1. La₂O₂Te (space group I4/mmm): ML-DFT-HSE06 high-frequency relative permittivity 5.90
2. Mg₆Mn₂V₃Co₂Ag₃ (space group Cmmm): ML-DFT-r2SCAN modulus of rigidity (G) 41.6 GPa
3. amorphous Hf94Zn6 oxide: ML-r2SCAN+rVV10 (remark: a learned potential made the glass) E_form -3.65 eV atom⁻¹
4. Ag2Al4O7 (space group P-1): ML-DFT-r2SCAN mh* 3.3 m₀
5. LiVS₂ (space group R3m): ML-DFT-r2SCAN high-frequency relative permittivity 10.9
6. Al₀.₅Si₀.₄₃Ti₀.₀₇OxNy glass (N/(N+O) = 0.32): an ML model of a learned potential mass per unit volume 2.85 g/cm^3
7. LiTiNbO₅ (space group Pnma): ML-DFT-r2SCAN mh* 3.6 m₀
8. bilayer NbZnTe₅: ML-r2SCAN+rVV10 (remark: this method failed a lab check) work of adhesion (Wad) 0.341 J/m^2
9. bilayer NbOsSe₄: ML-r2SCAN+rVV10 (remark: this method failed a lab check) work of adhesion (Wad) 0.366 J/m^2
10. AgZnAlO₃ (space group P2₁): ML-DFT-HSE06 estimated VBM–CBM gap 2.36 eV
11. Sr₃Mg₃Fe₄Br₄O₁₀ (space group P1): ML-r2SCAN+U mh* 7.7 m₀
12. MnCu₇ (space group C2/m): ML-DFT-r2SCAN E_f 0.01 eV atom⁻¹